Output of a DFT surrogate (not simulated directly)

Bi on Ga's site in GaAlO3 [R32] (in the growth that favours it most) was studied in ML-r2SCAN with HSE06 band edges (remark: further charges may be stable), where its energy of defect formation with the Fermi level at the gap centre equals 3.1 eV.